Properties predicted by machine learning for materials that may not exist (not calculations).

NaYS<sub>2</sub>(10-14) (R-3m) on a TbNiSb(100) (F-43m) substrate was studied in ML-r2SCAN+rVV10 (remark: this method failed a lab check), where its work of separation equals 1.21 J/m². Dilute-limit Rh incorporation in P [Cmce, #64] was studied in ML-r2SCAN+rVV10, where its heat of solution from its element equals 0.17 eV. DyMg(SO4)(OH)3 [Pnma] (at 300 K) was studied in ML-r2SCAN+U, where its isotopically pure lattice thermal conductivity equals 2.17 W/(m K). LiBe<sub>6</sub>Al<sub>3</sub>Sn<sub>3</sub>GeAs<sub>20</sub> [Imm2, #44] was studied in ML-DFT (r2SCAN), where its estimated band gap equals 0.60 eV. SnIrO<sub>4</sub> [Pmmm, #47] was studied in ML-r2SCANh, where its formation energy equals -1.33 eV/atom. The (013) surface of Mn3Ru9Si4 [Amm2] was studied in ML-DFT (r2SCAN), where its surface energy equals 2.29 J/m2. Within ML-DFT (r2SCAN), the Os_Mg–Mg_Os double antisite in MgOs<sub>2</sub>O<sub>6</sub> [C2/m, #12] (charge: 0) is found to have an energy to exchange two nearby atoms of 2.51 eV. NaAcTe<sub>2</sub>(10-10) [P-3m1, #164] was studied in ML-r2SCAN+rVV10, where its ionization potential equals 4.92 eV.